The (110) surface plane of full-Heusler Rh2FeSn (Fm-3m) was studied in ML-r²SCAN, where its adsorption energy E_ads of O at the r2SCAN level equals 0.1 eV. Within ML-r2SCAN+rVV10, amorphous C73P27 oxide (remark: a learned potential made the glass) is found to have a ΔE_form of -2.1 eV atom⁻¹.